| formula | symmetry | system | theory | remark | result |
|---|---|---|---|---|---|
| Mg₂GaTaN₄ | Pmn2₁, orthorhombic | - | ML-DFT (r2SCAN) | - | predicted E_gap 3.60 eV |
| Nb₂Ru₂SbAs | Pm, monoclinic | - | ML-DFT (r2SCAN) | - | predicted E_gap 0.57 eV |
| monolayer MoS2 on Cu(111) | - | - | ML-r2SCAN+rVV10 with HSE06 band edges | this method failed a lab check | barrier height ΦBn 0.50 eV |
| single-layer phosphorene supported on RuO₂(110) | - | - | ML-r2SCAN+rVV10 | - | unrelaxed work of separation W_sep 2.14 J/m² |
| La₅Ru₂Pd | Immm, orthorhombic | - | ML-DFT (r2SCAN) | - | electrical resistivity at 300 K 93 μΩ-cm |
| Pb₂NdAl₃O₈ | Pn3̄m, cubic | - | ML-DFT (r2SCAN) | - | mean κ_lat at 300 K with no phonon–isotope scattering (r2SCAN phonon BTE) 1.53 W/(m·K) |
| Cu(111)/Al₂SiO₅(001) (andalusite type) stack | - | - | ML-r2SCAN+rVV10 with HSE06 band edges | - | barrier height ΦBn 3.66 eV |
| amorphous Hf59Sc41 oxynitride with 5% N | - | - | ML-r2SCAN+rVV10 | a learned potential made the glass | Young's modulus (Y) 147 GPa |
| KH4C5SN2 | P21/c | - | ML-r2SCAN and r2SCAN+rVV10 | - | low-frequency dielectric constant 4.45 |
| TiMo3B8 | R3m | - | ML-DFT (r2SCAN) | - | shear modulus 226 GPa |
| Ce₆ZnSi₂S₁₄ (202̄1) surface | P3, trigonal | - | ML-DFT (r2SCAN) | - | surface formation energy 0.66 J/m² |
| W | Pm-3n | dilute Zn solute | ML-DFT (r2SCAN) | - | enthalpy of dissolution of the solute from its elemental form 0.99 eV |
| Zn₄P₂Se | I4̄2d, tetragonal | W replacing Zn | an ML model of the study of a defect (r2SCAN+rVV10, against HSE06's band edges, with one trapped carrier's self-interaction removed) | further charges may be stable | defect formation enthalpy at mid-gap EF under the growth conditions most favourable to the defect 3.30 eV |
| Zr₄Pr₃Zn₄ (121) surface | Immm, orthorhombic | - | ML-RPBE | - | ΔE_H (RPBE) -0.91 eV |
| AgCoO₂(101̄4)/GdGaO₃(001) heterointerface, fit 2 | - | - | ML-r2SCAN+rVV10 with HSE06 band edges | 4f levels left out | valence band step from GdGaO₃ to AgCoO₂ 1.21 eV |
| Si12H8Br2NiN4 | Pnnm | - | ML-r2SCAN+rVV10 | - | electron effective mass 1.70 m_0 |
| Cu₂S₃ | P2₁/c, monoclinic | neutral Cu vacancy, Cu-rich | ML-r2SCAN+rVV10 | - | defect formation energy 0.66 eV |
| SrLi3HfInO6 | Cmc21 | - | ML-hybrid DFT (HSE06) | - | predicted E_gap 4.90 eV |
| BaAlBS₄ | C2/m, monoclinic | Co replacing Al | ML-hybrid DFT (HSE06) | further charges may be stable | (0/−) level relative to the valence band maximum 1.06 eV |
| amorphous Ti₀.₈Nb₀.₁₇Ta₀.₀₃O₂.₁ | - | - | ML-r2SCAN+rVV10 | a learned potential made the glass | Young's modulus (Y) 113 GPa |
| Sn₀.₁₂₅Ge₀.₈₇₅/In₀.₁₂₅Al₀.₈₇₅As₀.₂₅P₀.₇₅ heterojunction, coherently strained to (001)-oriented Si | - | - | ML-HSE06+SOC | this method failed a lab check | valence band step from In₀.₁₂₅Al₀.₈₇₅As₀.₂₅P₀.₇₅ to Ge₀.₈₇₅Sn₀.₁₂₅ 1.75 eV |
| amorphous Si₀.₇₅Mg₀.₁₆Al₀.₀₉O₁.₇₉ | - | - | ML-r2SCAN with HSE06's shift | a learned potential made the glass; this method failed a lab check | predicted Tauc optical gap 6.66 eV |
| NbCuGa | Amm2 | - | ML-DFT (r2SCAN) | - | predicted E_gap 0.00 eV |
| La₂Hf₂O₇(110) covered by AlInN₂(100) [wurtzite (11-20)] | - | - | ML-r2SCAN+rVV10 | this method failed a lab check | work of separation 1.32 J/m² |
| amorphous Si50Sn43Zn7 oxide | - | - | ML-DFT (r2SCAN) | a learned potential made the glass | low-frequency dielectric constant 8.1 |
| La₂CoN₂ | I4/mmm, tetragonal | neutral N vacancy, N-rich | ML-DFT (r2SCAN) | - | defect formation energy 2.78 eV |
| Ba2YPaO6 | P1 | - | ML-hybrid DFT (HSE06) | - | high-frequency dielectric constant ε∞ 3.78 |
| InAs/In0.625Al0.375As0.4375P0.5625 on InP(001) | - | - | ML-HSE06+SOC | this method failed a lab check | valence band step from In₀.₆₂₅Al₀.₃₇₅As₀.₄₃₇₅P₀.₅₆₂₅ to InAs 0.52 eV |
| Sc₃ThH₈ | Cmmm, orthorhombic | - | ML-DFT (r2SCAN) | - | predicted E_gap 0.00 eV |
| C₇H₈OS₂ | Pca2₁, orthorhombic | Al replacing S | ML-hybrid DFT (HSE06) | further charges may be stable | (0/−) level relative to the valence band maximum 2.70 eV |
| Au(001) on WO2(100) (tugarinovite structure) | - | - | ML-r2SCAN+rVV10 | this method failed a lab check | work of separation 1.32 J/m² |
| HfZr5N6 | P63/mcm | - | ML-DFT (r2SCAN) | - | Drude plasma frequency 3.54 eV |